HgxCd1−xSe (x = 0.4375)–In0.1875Al0.8125As0.375Sb0.625 heterointerface on a (001) GaSb substrate / ML-HSE06+SOC (remark: this method failed a lab check) / electron barrier from Hg0.4375Cd0.5625Se into In0.1875Al0.8125As0.375Sb0.625: 1.46 eV
In0.6875Al0.3125As/Al0.625Ga0.375As0.5625Sb0.4375 on Zn0.4375Cd0.5625Se(110) / ML-HSE06+SOC (remark: this method failed a lab check) / electron barrier from In0.6875Al0.3125As into Al0.625Ga0.375As0.5625Sb0.4375: 0.70 eV